| Formula | Method | Remark | EWF [eV] |
|---|---|---|---|
| AgOs in contact with a-HfO2, with 2 interfacial O atoms per nm² | ML-DFT-r2SCAN | a learned potential made the glass; this method failed a lab check | 4.6 |
| Pt3Hf on amorphous HfO2 with 4.5 O/nm² between them | ML-DFT-r2SCAN | a learned potential made the glass; this method failed a lab check | 5.1 |